Sr2ScZrAs4 (space group P2/m) by ML-r²SCAN+rVV10 => 11 component of the elastic stiffness tensor in Voigt notation 114 GPa
intermetallic Sr3ScPd12 (space group No. 123) by ML-DFT (r2SCAN) => interband imaginary permittivity ε″ at 2 eV 17.2